Estimates, from a fitted model

Table. ML-estimated elastic constant C33 [GPa].
GeB2W5 is 451
K2RbIn2Sb3Se9 is 33.1
Fe2SF4 is 114
Co0.0588Mn0.9212Mg0.01Ca0.01CO3 is 132
YNi2P0.2C0.8O2 (No. 139) is 266
Rh0.25Ni0.75 is 291
MnGe2 is 200
HoCo2Os2C (I4/mmm) is 354